Q: What does ML-r2SCAN+rVV10 give for CsRbLiLa4AgS8 (No. 63)?
A: The electron density-of-states effective mass is 1.23 m₀.

Task: estimate the ML-r2SCAN+rVV10 result for CaYAgTe2S (Cmcm) (at 300 K).
Answer: phononic part of the thermal conductivity 1.30 W/m·K

Q: What does ML-r2SCAN+U give for InVOF3 (No. 62)?
A: The ρ_calc is 5.06 g/cc.

Task: estimate the ML-r²SCAN result for Mg2Zr3O8 (No. 12) (temperature: 300 K).
Answer: lattice heat diffusivity 2.43 mm²/s

Q: What does ML-r2SCAN+rVV10 give for La2Cu3Sb2 (C2/m)?
A: The reflectivity at 650 nm is 46.6 %.

Task: estimate the ML-r2SCAN+U result for BaCo2F6 (No. 12).
Answer: maximum integrated spin magnetization within an atomic sphere 2.64 μB

Task: estimate the ML-r²SCAN result for amorphous Fe0.76W0.24 (remark: a learned potential made the glass).
Answer: ⟨CN⟩ 12.7

Q: What does ML-r2SCAN shifted to the HSE06 gap give for Zr2AsF6 (No. 136)?
A: The real refractive index (589 nm) is 1.87.

Task: estimate the ML-r2SCAN+rVV10 result for C3HAg2N3S3 (C2/c).
Answer: C66 10.1 GPa

Task: estimate the ML-r2SCAN+U result for Zn2Cd3Ni5Ge5O20 (No. 8).
Answer: ZPVE 67.4 meV atom⁻¹

Q: What does ML-r²SCAN give for YMgNb4 (F-43m)?
A: The imaginary part of the interband dielectric function at 3 eV is 15.8.

Q: What does ML-r2SCAN+U give for LaNiIO6 (No. 149)?
A: The conduction-band Fröhlich electron–phonon coupling constant is 2.71.